Estimated by a model fitted to DFT

crystal; theory; work of separation [J/m²]
P-3m1 ZrTe2(0001) on P63/mmc Pt2B(0001); surrogate r2SCAN+rVV10; 1.3